ML-r2SCAN meta-GGA gives SrCaBiF2 (space group I4mm) a ratio of absorption cross-section to particle volume for a small sphere suspended in water at wavelengths of 400 to 700 nm of 27.6 μm²/μm³.
ML-r2SCAN meta-GGA predicts that EuCa$_{7}$Ga$_{8}$Al$_{8}$O$_{32}$ (space group #5) has a saturation magnetization of 0.116 T.
ML-r2SCAN meta-GGA gives Ca$_{8}$Lu$_{2}$Ga$_{3}$Ni$_{12}$Se$_{40}$ (space group #160) a Young's modulus of 54 GPa.
ML-r2SCAN shifted to the HSE06 gap + spin-orbit coupling gives Ba$_{3}$Ca$_{3}$In$_{2}$GaBi$_{7}$ (space group #9) a 589 nm refractive index of 3.83.